Estimates, from a fitted model

For each compound: ML-estimated refractive index; ML-estimated volume per atom [Å³ per atom]; ML-estimated enthalpy of formation ΔH_f [eV/atom]; ML-estimated Debye temperature [K]; ML-estimated thermal conductivity λ [W/(m K)]
Na₂Ca₂Mo₃O₁₂ (sodium calcium molybdenum oxide) = 1.79 14.4 -2.45 362 2.2
Li₂Mn₂O₁₂Se₃ = 1.75 12.6 -1.44 367 2.0
NaLuSe₂ (sodium lutetium selenide) = 2.40 25 -1.87 240 2.9
ordered Zn₀.₅Cd₁.₅SeCl₂ = 2.03 25 -1.12 183 0.9
PrNbO₄ (praseodymium niobium oxide) = 2.12 13.6 -3.39 391 2.8
Pb₀.₀₄Mg₀.₉₆Ti₂O₅ (lead magnesium titanium oxide) = 2.21 11.5 -3.24 652 5.4
K₂Cd₁.₉₂Al₀.₀₈O₃ (potassium cadmium aluminum oxide) = 1.89 18.2 -1.43 254 1.9
Ca3Co2Ge3O12 = 1.93 11.4 -2.36 584 4.9
Ca₂CoO₆S (P2₁/c) = 1.71 12.2 -2.44 481 2.6
Ba3N2 = 2.97 28 -0.67 164 1.1
Fe₂K₃O₆SbSr₃ = 2.16 18.8 -2.11 294 1.7
Cl₄H₈N₂Ni = 1.67 12.0 -0.71 317 1.9
BaSc₂Se₄ (barium scandium selenide) (Fd3̄m) = 2.79 26 -2.07 257 1.6
I₃KLi₂O₉ = 1.82 15.1 -1.05 260 0.9
LiHoS2 = 2.32 20 -2.10 312 2.9
Zn2As2O5 = 1.87 14.5 -1.58 293 2.1